Estimates, from a fitted model

# ML-estimated a-axis lattice constant [Å]
BaPd2Al2 (space group I4/mmm) | 4.68
tetragonal ZnAg2GeTe4 (space group I-4, no. 82) | 6.24
FeCr2Ge (space group P63/mmc) | 4.95
trigonal GaInZnS4 (space group P3m1, no. 156) | 3.95
tetragonal Ba0.9Sr0.1Ti0.99Ge0.01O3 (space group P4mm, no. 99) | 3.98
Al9EuIr2 (space group P6/mmm) | 8.0
tetragonal Ba2CoO2Cu1.95S1.9Mo0.1 (space group I4/mmm, no. 139) | 4.09
tetragonal PtLa2Sb8 (space group P4/mmm, no. 123) | 5.42
cubic ZrW2S8 (space group P2_13, no. 198) | 10.5
Rb2ZnC2 (space group P-3m1) | 5.64
CsKEuTaO5 (space group P4/nmm) | 5.82
hexagonal Zn2SbAs3 (space group P6_3mc, no. 186) | 5.99
cubic FeRuRhGe (space group F-43m, no. 216) | 5.99
Si7Pd3 (space group Im-3m) | 7.7
cubic Pt0.92Ru0.08 (space group Fm-3m, no. 225) | 6.16
hexagonal Nd3BaGe5 (space group P6_3/mcm, no. 193) | 8.6